# Machine-learning estimates (not calculations)

With ML-r²SCAN, we obtain for ZrTa12Al9CrC10 (C2) an incompressibility of 198 GPa. Calculations on tetragonal SnO2(100)/cubic NbRuSb(110) with ML-r2SCAN+rVV10 (remark: this method failed a lab check) yield a work of separation W_sep of 2.6 J m⁻². With ML-r2SCAN+rVV10, we obtain for the (100) surface of C2H10Ga2Ge4Cl2O12 (P-1) (from the bulk band edges) an E_vac − E_VBM of 7.5 eV. Calculations on ScFeCo (Imma, orthorhombic) with ML-HSE06 yield an estimated E_gap of 0.0 eV.